# Estimates from a network trained on simulations for real and hypothetical materials

amorphous Ge0.03Te0.39Se0.58 by ML-r2SCAN+rVV10 (remark: a learned potential made the glass) → modulus of elasticity in tension 15.7 GPa
amorphous AlSrBSiOxNy (Al:Sr:B:Si = 32:28:25:15, O:N = 58:42) by ML-r2SCAN+rVV10 (remark: a learned potential made the glass) → modulus of elasticity in tension 87 GPa
amorphous Y0.87Ga0.07Al0.03Ti0.03 by ML-DFT-r2SCAN (remark: a learned potential made the glass; the modulus is about 15% above a fully relaxed glass's) → modulus of elasticity in tension 40.2 GPa
amorphous Mo53W38Co9 by ML-DFT-r2SCAN (remark: a learned potential made the glass; the modulus is about 15% above a fully relaxed glass's) → modulus of elasticity in tension 188 GPa
amorphous Zr0.94La0.06O1.97 by ML-r2SCAN+rVV10 (remark: a learned potential made the glass) → modulus of elasticity in tension 136 GPa
amorphous Si63B28As9 oxide by ML-r2SCAN+rVV10 (remark: a learned potential made the glass) → modulus of elasticity in tension 47.2 GPa
amorphous Co0.44Ta0.25H0.31 (ρ = 2.272 g/cm³) by ML-r2SCAN+rVV10 (remark: a learned potential made the glass) → modulus of elasticity in tension 186 GPa
amorphous Ge0.31As0.23Te0.33Se0.13 by ML-r2SCAN+rVV10 (remark: a learned potential made the glass) → modulus of elasticity in tension 24.7 GPa
amorphous B54Zr46 oxynitride with 43% N by ML-r2SCAN+rVV10 (remark: a learned potential made the glass) → modulus of elasticity in tension 115 GPa
amorphous Zr0.45Ge0.06As0.15Se0.34 by ML-r2SCAN+rVV10 (remark: a learned potential made the glass) → modulus of elasticity in tension 75 GPa
amorphous Co72Nb11Si10B7 by ML-DFT-r2SCAN (remark: a learned potential made the glass; the modulus is about 15% above a fully relaxed glass's) → modulus of elasticity in tension 168 GPa
amorphous La0.75Zr0.25O1.625 by ML-r2SCAN+rVV10 (remark: a learned potential made the glass) → modulus of elasticity in tension 89 GPa
amorphous Ge0.42Te0.17Se0.41 by ML-r2SCAN+rVV10 (remark: a learned potential made the glass) → modulus of elasticity in tension 23.6 GPa
amorphous C0.74Si0.26 (ρ = 2.206 g/cm³) by ML-r2SCAN+rVV10 (remark: a learned potential made the glass) → modulus of elasticity in tension 177 GPa
a-ZnO–MgO–SnO<sub>2</sub>–In<sub>2</sub>O<sub>3</sub> (35.5 mol% ZnO, 32.3 mol% MgO, 24.7 mol% SnO<sub>2</sub>, 7.5 mol% In<sub>2</sub>O<sub>3</sub>) by ML-r2SCAN+rVV10 (remark: a learned potential made the glass) → modulus of elasticity in tension 116 GPa
amorphous Ti0.53Bi0.47O1.765 by ML-r2SCAN+rVV10 (remark: a learned potential made the glass) → modulus of elasticity in tension 79 GPa
amorphous Pb51Si22La17W10 oxide by ML-r2SCAN+rVV10 (remark: a learned potential made the glass) → modulus of elasticity in tension 40.2 GPa
amorphous Zn54Sn29In17 oxide by ML-r2SCAN+rVV10 (remark: a learned potential made the glass) → modulus of elasticity in tension 109 GPa
amorphous Ti63H25Hf8Si4 at 2.512 g/cm³ by ML-r2SCAN+rVV10 (remark: a learned potential made the glass) → modulus of elasticity in tension 132 GPa
amorphous Zr0.3Mg0.27Mo0.22Lu0.21 by ML-DFT-r2SCAN (remark: a learned potential made the glass; the modulus is about 15% above a fully relaxed glass's) → modulus of elasticity in tension 63 GPa
amorphous Ga0.48B0.22Pb0.19Si0.11O1.46 by ML-r2SCAN+rVV10 (remark: a learned potential made the glass) → modulus of elasticity in tension 55 GPa
amorphous C0.44Si0.34N0.22 (ρ = 3.220 g/cm³) by ML-r2SCAN+rVV10 (remark: a learned potential made the glass) → modulus of elasticity in tension 345 GPa
amorphous Zr74B26 by ML-DFT-r2SCAN (remark: a learned potential made the glass; the modulus is about 15% above a fully relaxed glass's) → modulus of elasticity in tension 96 GPa
amorphous SiTaBOxNy (Si:Ta:B = 65:20:15, O:N = 61:39) by ML-r2SCAN+rVV10 (remark: a learned potential made the glass) → modulus of elasticity in tension 114 GPa